crystal  space group  theory  transverse acoustic velocity [km s⁻¹]
Ba6CaZnAgPt2  P3m1  ML-r²SCAN  1.149
SnAu2Zr2  Aem2  ML-r²SCAN  2.09
Ir3LuGe2  P6/mmm  ML-r²SCAN  2.63
YZn4  I4/mmm  ML-r²SCAN  2.23
In4Rh4Hf  I4/mmm  ML-r²SCAN  2.30
Ag2BaSe2  C2/c  ML-r2SCAN+rVV10  1.37
AgAuSc2  P4/mmm  ML-r²SCAN  2.14
CaHf6P6  P6/mmm  ML-r²SCAN  2.98
Cu8ZnZr4Y2  P-1  ML-r²SCAN  2.22
MnBiBIr2WO12  Cm  ML-r2SCAN+U  3.00
Y2Ga2Si2AgPt3  Amm2  ML-r²SCAN  2.17
La4AsBi2Se  P2/m  ML-r2SCAN+rVV10  2.23
VRuC2  Pmc21  ML-r²SCAN  4.57
Sr4Ni3V2  C2/m  ML-r²SCAN  1.94
Pt6Pd2AgIn3  Pnnm  ML-r²SCAN  1.88
GeFeS2O8  P-1  ML-r2SCAN+U  2.84
Bi2AcSnO6  P21/c  ML-r²SCAN  2.20
Sr4Ca2Y3Mg3  C2  ML-r²SCAN  2.07
SnTi4PC2  P-6m2  ML-r²SCAN  4.63
Mg2GeF8  C2/m  ML-r2SCAN+U  3.23
ScLiS2  R-3m  ML-r²SCAN  3.82
Zn2AgYGe2  P2_1/c  ML-r²SCAN  2.30
SnHfCO  R3m  ML-r²SCAN  2.14
La8P3InTe4  R-3m  ML-r2SCAN+rVV10  2.40